Q: What does ML-DFT (r2SCAN) give for Pt9Sn2Sb [P4/mmm]?
A: The inverse volume compressibility is 215 GPa.

Q: What does ML-r²SCAN+rVV10 give for BaTeSe$_{2}$ [Pm, no. 6]?
A: The inverse volume compressibility is 31 GPa.

Q: What does ML-DFT (r2SCAN) give for Pt$_{5}$InAs (platinum indium arsenide) [P4/mmm, no. 123]?
A: The inverse volume compressibility is 210 GPa.

Q: What does ML-DFT (r2SCAN) give for Ga$_{2}$GeSb [I$\bar{4}$2d, no. 122]?
A: The inverse volume compressibility is 58 GPa.

Q: What does ML-r²SCAN+U give for Zn$_{3}$Ga$_{2}$VO$_{9}$ (zinc gallium vanadium oxide) [P4/mmm, no. 123]?
A: The inverse volume compressibility is 169 GPa.

Q: What does ML-DFT (r2SCAN) give for PrHF$_{10}$Fe$_{2}$ [Ccc2, no. 37]?
A: The inverse volume compressibility is 66 GPa.

Q: What does ML-r²SCAN+rVV10 give for BaBe$_{2}$BO$_{3}$F$_{3}$ [P6$_{3}$22, no. 182]?
A: The inverse volume compressibility is 63 GPa.

Task: estimate the ML-DFT (r2SCAN) result for YCu$_{5}$In$_{7}$ intermetallic [Imm2, no. 44].
Answer: inverse volume compressibility 87 GPa

Task: estimate the ML-DFT (r2SCAN) result for AlIn$_{2}$Ir$_{2}$VZr$_{3}$ [Amm2, no. 38].
Answer: inverse volume compressibility 144 GPa

Task: estimate the ML-r²SCAN+rVV10 result for Bi$_{4}$GeTe$_{7}$ [P$\bar{3}$m1, no. 164].
Answer: inverse volume compressibility 30 GPa

Q: What does ML-DFT (r2SCAN) give for SnIn$_{2}$Pt$_{2}$PdSc$_{3}$ [Amm2, no. 38]?
A: The inverse volume compressibility is 120 GPa.

Task: estimate the ML-r²SCAN+rVV10 result for Hg2SeBr3 [P-1].
Answer: inverse volume compressibility 17 GPa

Task: estimate the ML-DFT (r2SCAN) result for NdPt4In [F-43m].
Answer: inverse volume compressibility 172 GPa

Q: What does ML-DFT (r2SCAN) give for Mg6CuGe2 [P-62m]?
A: The inverse volume compressibility is 57 GPa.

Task: estimate the ML-DFT (r2SCAN) result for MnTi2S4 [C2/m].
Answer: inverse volume compressibility 70 GPa

Q: What does ML-DFT (r2SCAN) give for FrNaTiO$_{3}$ (francium sodium titanium oxide) [C2/c, no. 15]?
A: The inverse volume compressibility is 54 GPa.

Task: estimate the ML-r²SCAN+rVV10 result for C$_{18}$H$_{13}$F$_{3}$INO$_{2}$ [P$\bar{1}$, no. 2].
Answer: inverse volume compressibility 10 GPa

Q: What does ML-DFT (r2SCAN) give for Sc10GaSi2AgC2 [Fm-3m]?
A: The inverse volume compressibility is 92 GPa.

Q: What does ML-DFT (r2SCAN) give for YMoS2 [Pnma]?
A: The inverse volume compressibility is 106 GPa.

Task: estimate the ML-DFT (r2SCAN) result for LaZn2SnGe [P4/nmm].
Answer: inverse volume compressibility 73 GPa

Q: What does ML-DFT (r2SCAN) give for Sr4AuTi3 [Pmm2]?
A: The inverse volume compressibility is 27 GPa.

Task: estimate the ML-DFT (r2SCAN) result for Au$_{3}$Pt$_{12}$CuAl$_{16}$Y$_{8}$ [Imm2, no. 44].
Answer: inverse volume compressibility 133 GPa

Task: estimate the ML-r²SCAN+rVV10 result for C$_{10}$H$_{10}$Br$_{4}$MnN$_{2}$ [C2/c, no. 15].
Answer: inverse volume compressibility 19 GPa

Task: estimate the ML-DFT (r2SCAN) result for Pt$_{6}$Bi$_{8}$Ni$_{2}$Ra$_{3}$Ba$_{9}$ [C2/m, no. 12].
Answer: inverse volume compressibility 38 GPa

Task: estimate the ML-DFT (r2SCAN) result for TlBiPa$_{2}$O$_{8}$ (thallium bismuth protactinium oxide) [I$\bar{4}$, no. 82].
Answer: inverse volume compressibility 154 GPa

Task: estimate the ML-DFT (r2SCAN) result for HfPdPtZn intermetallic [I$\bar{4}$m2, no. 119].
Answer: inverse volume compressibility 188 GPa

Q: What does ML-DFT (r2SCAN) give for Ra$_{3}$Sc$_{4}$O$_{9}$ (radium scandium oxide) [R$\bar{3}$, no. 148]?
A: The inverse volume compressibility is 125 GPa.

Q: What does ML-DFT (r2SCAN) give for Mg$_{3}$AsN [P4/mbm, no. 127]?
A: The inverse volume compressibility is 95 GPa.

Task: estimate the ML-DFT (r2SCAN) result for Ni$_{3}$Zn intermetallic [P4/mmm, no. 123].
Answer: inverse volume compressibility 193 GPa

Q: What does ML-DFT (r2SCAN) give for FrIO4 [I41/amd]?
A: The inverse volume compressibility is 21 GPa.

Task: estimate the ML-r²SCAN+rVV10 result for Y5In3 [P63/mcm].
Answer: inverse volume compressibility 54 GPa

Q: What does ML-DFT (r2SCAN) give for Tb$_{2}$AcSi$_{6}$ (terbium actinium silicide) [R$\bar{3}$m, no. 166]?
A: The inverse volume compressibility is 84 GPa.